Values estimated by a neural network for materials that may not exist (not simulated directly).

With ML-r2SCAN, we obtain for TaCo3In2 [P4/mmm] a highest plasma frequency of 3.4 eV.
With ML-r2SCAN, we obtain for La3Au4Sn2 [C2/m] a highest plasma frequency of 3.2 eV.
Calculations on Li5Si2 [P6/mmm] with ML-r2SCAN yield a highest plasma frequency of 4.6 eV.
With ML-r2SCAN, we obtain for Ni2In-type EuH2 a highest plasma frequency of 0.9 eV.
Calculations on Y3AgPo2 [I4/mmm] with ML-r2SCAN yield a highest plasma frequency of 3.0 eV.
With ML-r2SCAN, we obtain for La2AgAu3Si4 [P-4m2] a highest plasma frequency of 4.5 eV.
With ML-r2SCAN+rVV10, we obtain for Fe4SnTe8 [R-3] a highest plasma frequency of 2.0 eV.
Calculations on La5Nd5Si6C2 [Fddd] with ML-r2SCAN yield a highest plasma frequency of 1.2 eV.
Calculations on YIr4As2 [P42/mnm] with ML-r2SCAN yield a highest plasma frequency of 4.6 eV.
With ML-r2SCAN, we obtain for Sr2Mg12In7 [P-3] a highest plasma frequency of 4.6 eV.
Calculations on La2Fe2Cu [C2/c] with ML-r2SCAN yield a highest plasma frequency of 2.0 eV.
With ML-r2SCAN, we obtain for CaY4S6 [Cmcm] a highest plasma frequency of 3.6 eV.
Calculations on GeRuPtRh2 [P-3m1] with ML-r2SCAN yield a highest plasma frequency of 5.6 eV.
With ML-r2SCAN, we obtain for Ca5YCu6 [Immm] a highest plasma frequency of 5.2 eV.
With ML-r2SCAN, we obtain for VZnGa2 [Cmcm] a highest plasma frequency of 3.3 eV.
Calculations on Sc3Cu2AlZn3 [P-62m] with ML-r2SCAN yield a highest plasma frequency of 5.6 eV.